Approximate values from a learned model (not simulated directly):

## monoclinic AgSSi (space group P21/c, no. 14)
ML-HSE06 results
electronic permittivity: 8.1